Estimated by a model fitted to DFT

Crystal	Space group	Case	Method	Remark	Result
zinc-blende CdTe	F-43m	Ag on Cd's site next to N on Te's site	ML-HSE06	shallow levels aren't counted	-1/-2 thermodynamic level below the CBM 1 eV
monoclinic HfO2	-	P_Hf substitution beside Be substituting for Hf	ML-estimated HSE06	shallow levels aren't counted	E_C − ε(+2/+1) 5.15 eV